# Estimates from a network trained on simulations for real and hypothetical materials

According to ML-r2SCAN meta-GGA, the (114) surface of Fe5Ti6 [Immm] has a work function φ of 4.04 eV.
At the ML-r2SCANh level, YScSiGeO7 [Fd-3m] shows a static k value of 17.2.
According to ML-r2SCAN with HSE06 band edges, Mo3Ge on Ge(001) (remark: this method failed a lab check) has an n-type SBH of 0.61 eV.
At the ML-r2SCAN+rVV10 with HSE06 band edges level, Cu (001) bonded to baddeleyite-type ZrO2 (−111) shows an n-type SBH of 1.43 eV.
At the ML-r2SCAN meta-GGA level, the (112) surface of AuInSiTe4 [I-4] (from the bulk band edges) shows an IP of 5.35 eV.
According to ML-r2SCAN+U, Li2GeBiPbF11 [Cc] has a ΔE_f of -2.80 eV/atom.
According to ML-r2SCAN meta-GGA, RbBaLa4Si4PO18 [P-3m1] has a high-frequency dielectric constant of 3.31.
At the ML-r2SCAN meta-GGA level, NaS2 [Pa-3] (at 300 K) shows a lattice thermal conductivity without isotope scattering of 1.05 W m-1 K-1.
According to ML-r2SCAN meta-GGA, Ag5Bi [Cmmm] has a predicted energy gap of 0.00 eV.
According to ML-r2SCAN meta-GGA, Sr10Ca5Ag12Rh3 [P-6] has a ΔE_f of -0.25 eV/atom.
At the ML model of a dielectric-dependent hybrid + spin-orbit coupling level, the BaGe0.75Zr0.25O3/SrTi0.75Hf0.25O3 interface grown on CaZrO3(001) (remark: this method failed a lab check) shows a conduction band offset E_c(SrHf0.25Ti0.75O3) − E_c(BaZr0.25Ge0.75O3) of -0.01 eV.
At the ML-r2SCAN meta-GGA level, Ni3Pt2 [P-1] shows a ΔE_f of -0.07 eV/atom.
At the ML model of the study of a defect (r2SCAN, against HSE06's band edges) level, Zn on Si's site in Si2ON2 [Cmc21] (remark: further charges may be stable) shows a mid-gap defect formation energy in the most favourable chemical-potential limit of 3.27 eV.
According to ML-r2SCAN with HSE06 band edges, N on O's site in HfTiO4 [P2/c] (remark: further charges may be stable) has an E(+1/0) - E_VBM of 1.78 eV.
At the ML-HSE06 hybrid DFT level, NdSi2NiBiAs [F-43m] (remark: 4f levels left out) shows a predicted energy gap of 0.00 eV.
At the ML-r2SCAN meta-GGA level, GaSc2BO6 (021) [Pnma] shows a surface formation energy of 1.39 J m⁻².
At the ML-r2SCAN meta-GGA level, Ga2Ni5AsAu14 [Pmm2] shows a bulk modulus of 149 GPa.
According to ML-r2SCAN meta-GGA, melt-quenched amorphous Ga2O3–SrO (63.9 mol% Ga2O3, 36.1 mol% SrO) (remark: a learned potential made the glass) has a static relative permittivity of 11.3.
At the ML-r2SCAN meta-GGA level, La3Ni2Cu2Ge2Si2 [Immm] shows a Drude plasma energy ħΩ_p of 3.03 eV.
At the ML-HSE06 hybrid DFT level, CdBiP2O7 [P2_1/c] shows a predicted energy gap of 3.91 eV.
At the ML-HSE06 + spin-orbit coupling level, Al0.6875Ga0.3125As0.9375Sb0.0625/In0.75Al0.25P on In0.375Al0.625As(001) (remark: this method failed a lab check) shows a valence band offset E_v(Al0.6875Ga0.3125As0.9375Sb0.0625) − E_v(In0.75Al0.25P) of 0.38 eV.
According to an ML model of a dielectric-dependent hybrid + spin-orbit coupling, Sr0.5Pb0.5Hf0.75Sn0.25O3/SrZr0.25Ti0.75O3 on LaScO3(001) (remark: this method failed a lab check) has a valence band offset E_v(Sr0.5Pb0.5Hf0.75Sn0.25O3) − E_v(SrZr0.25Ti0.75O3) of 0.53 eV.
According to ML-r2SCAN meta-GGA, GaNi4Ge2As4 [I4cm] has a Drude plasma energy ħΩ_p of 3.38 eV.
According to ML-r2SCAN+rVV10 with HSE06 band edges, V (110) bonded to YTaO4 (−111) has an n-type SBH of 1.37 eV.
According to ML-r2SCAN+rVV10, the LaCu2 (0001) (P6/mmm)/IrSi (011) (Pnma) interface (remark: this method failed a lab check) has a work of separation W_sep of 3.16 J m⁻².
According to ML-r2SCAN meta-GGA, Al3Pt on amorphous Al2O3 with 4.5 O/nm² between them (remark: a learned potential made the glass; this method failed a lab check) has an effective workfunction Φ_eff of 3.66 eV.
At the ML-r2SCAN meta-GGA level, Ba3ScAl2Ga3Te12 [P-1] (remark: without LO-TO splitting) shows a top zone-centre optical mode of 336 1/cm.
According to ML-r2SCAN meta-GGA, the Ni(Sr) alloy at 500 K has a Gibbs free energy of grain boundary segregation of -2.21 eV.
At the ML-r2SCAN meta-GGA level, SrCa11Nb14Zn2Mo7 [F-43m] shows a bulk modulus of 66 GPa.
At the ML model of a dielectric-dependent hybrid + spin-orbit coupling level, the La0.5Bi0.5Sc0.5Y0.5O3/LaScO3 interface grown on SrTiO3(001) (remark: this method failed a lab check) shows a valence band offset E_v(La0.5Bi0.5Sc0.5Y0.5O3) − E_v(LaScO3) of 0.89 eV.
According to ML-DFT (PBEsol), RuNb7Si8O32 [I-42m] has a predicted energy gap of 0.00 eV.
At the ML-r2SCAN+rVV10 with HSE06 band edges level, the Mg (10-11) (P6_3/mmc)/ZnO2H2 (001) (P2_12_12_1) interface (remark: this method failed a lab check) shows an n-type SBH of 0.53 eV.